README: all listed values are machine-learned estimates of what the stated method would give and should not be cited as calculations or measurements. Some random noise has been added.

Based on estimated HSE06, the binding energy (positive if they attract) (between neutral defects) for Nb on Zn's site next to interstitial Mo in zinc-blende ZnS (F-43m) is estimated at 2.6 eV.
The binding energy of the complex (neutral pair from neutral constituents, positive means attraction) that estimated HSE06 assigns to a Ge-for-Zr substitution neighboring a Se-for-O substitution (Ge_Zr–Se_O) in zircon (ZrSiO4) is about 1.5 eV.
Applied to the Be-vacancy pair (Be_{Zn}–V_{Zn}) in cubic ZnS, estimated HSE06 gives the pair binding energy (neutral pair from neutral constituents, > 0 is attractive) as about 0.60 eV.
Modelling the (Cl_{O} + Na_{i}) complex in rutile germanium dioxide (P42/mnm) with estimated HSE06, one finds that the binding energy (positive if they attract) (between neutral defects) is -0.2 eV.
The estimated HSE06 number for the E_bind (neutral defects, positive = bound) of Cd on Zr's site next to Mo on Si's site in ZrSiO4 (I41/amd) is 3.4 eV.
The binding energy (neutral pair from neutral constituents, > 0 is attractive) for a missing O atom paired with a P dopant on an O site in rutile tin dioxide, according to estimated HSE06, is about 2.2 eV.
If you need the binding energy (positive if they attract) (between neutral defects) for barium replacing zirconium neighboring tellurium replacing oxygen (Ba_Zr–Te_O) in zircon (ZrSiO4), estimated HSE06 gives about 2.3 eV.
For the complex binding energy (neutral pair from neutral constituents, > 0 is attractive) of a defect pair of an interstitial B atom and La at the Ca position in CaF2 (Fm-3m), estimated HSE06 yields 1.2 eV.
For reference, the estimated HSE06 pairing energy for neutral defects (energy cost of separating the pair) for the Si–Ru complex (Si_O–Ru_i) in anatase TiO2 is about 2.4 eV.
With estimated HSE06, the binding energy (positive if they attract) (between neutral defects) for Bi on Te's site next to interstitial Hf in zinc-blende CdTe (F-43m) is 2.21 eV.
Result for a S–S defect pair (S_{O}–S_{O}) in bromellite (beryllium oxide), estimated HSE06 level, pair binding energy (positive = bound) for neutral defects: -0.4 eV.
With estimated HSE06, the complex binding energy for neutral defects (> 0 is attractive) for Cd on Al's site next to Y on Al's site in rhombohedral LaAlO3 (R-3c) is 0.7 eV.
If you need the binding energy (positive if they attract) (between neutral defects) for a La–Ag defect pair (La_{Al}–Ag_{Al}) in AlAs, estimated HSE06 gives about 0.8 eV.
The estimated HSE06 functional places the binding energy (positive if they attract) (between neutral defects) for a defect pair of an interstitial chromium atom and sulfur at the oxygen position in rutile GeO2 (P42/mnm) at about 0.2 eV.
The binding energy (positive if they attract) (between neutral defects) obtained with estimated HSE06 for the V_{B}–Cl_{As} pair in cubic BAs is about 2.9 eV.
